Estimates from a network trained on simulations for real and hypothetical materials (not simulated directly)

Crystal; Symmetry; Case; Method; Result
P63mc CdSe(11-20) on P-4m2 AlInAs2(100) [zincblende (110)], fit 3; -; -; ML-r2SCAN+rVV10 with HSE06 band edges; valence band offset of CdSe with respect to AlInAs2 -0.8 eV
BaGe6O13; P-1; (111) face, from the bulk band edges; ML-r2SCAN meta-GGA; ionization potential 7.7 eV
Ba3Sc11Si11C; P6/mmm; -; ML-r2SCAN meta-GGA; formation energy per atom -0.7 eV/atom
BaPb2Hf2S7; Cmc21; -; ML-r2SCAN meta-GGA; estimated band gap 1.5 eV